Machine-learning estimates for possibly hypothetical materials

Zn26Ga5AgW2O40 (P-1)
functional: ML-r2SCAN
phonon band centre: 327 cm^-1

cubic Ca3Ru4As4 (calcium ruthenium arsenide) (I-43m)
functional: ML-r2SCAN
reflectance at the dip: 36.1 %

orthorhombic FrH2AsO4 (Fdd2)
functional: ML-HSE06
predicted minimum direct band gap with spin-orbit coupling: 5.86 eV

tetragonal Cs12K6Ca3Ge7RuO28 (P42/mnm)
functional: ML-r²SCAN shifted to the HSE06 gap
birefringence value (Δn) at λ = 589 nm: 0.0165